Machine-learning estimates (not first-principles results)

1. perovskite calcium tantalum oxynitride: ML-r²SCAN electronic contribution to the dielectric constant from r2SCAN 6.82
2. P3NF6 (Pbcm): ML-HSE06 high-frequency dielectric constant 2.30